# ML estimates for real and hypothetical materials (not calculations)

Ti2RhAl3 (Cmmm, #65) / ML-r2SCAN / interband ε2 (1.5 eV) 27